## CuAgGeBiO5 (P2/c, #13)
ML-r²SCAN+rVV10 results
hole effective mass: 4.3 m_e

## ScSbO4 (P2/c)
ML-r²SCAN+rVV10, averaged at 300 K results
mean hole effective mass m_h*: 3.4 m_e